Within ML-r²SCAN, Ba2LaTaO6 (space group C2/m) (remark: without LO-TO splitting) is found to have a top optical phonon of 786 cm⁻¹.